ML estimates for materials that may not exist.

According to an ML model of a dielectric-dependent hybrid with spin–orbit coupling, the SrSnO3/YInO3 interface on SrTiO3(001) (remark: this method failed a lab check) has a ΔE_c (YInO3 relative to SrSnO3) of 1.19 eV. According to an ML model of a dielectric-dependent hybrid with spin–orbit coupling, the SrTiO3/Ba0.5Sr0.5Ti0.25Ge0.75O3 interface on NaNbO3(001) (remark: this method failed a lab check) has a ΔE_c (Ba0.5Sr0.5Ti0.25Ge0.75O3 relative to SrTiO3) of 0.24 eV. At the ML model of a dielectric-dependent hybrid with spin–orbit coupling level, SrHf0.75Ti0.25O3/NaSbO3 on LaInO3(001) (remark: this method failed a lab check) shows a ΔE_c (NaSbO3 relative to SrHf0.75Ti0.25O3) of -2.56 eV. According to an ML model of a dielectric-dependent hybrid with spin–orbit coupling, the PbSnO3/YScO3 interface on NdScO3(001) (remark: this method failed a lab check) has a ΔE_c (YScO3 relative to PbSnO3) of 2.92 eV.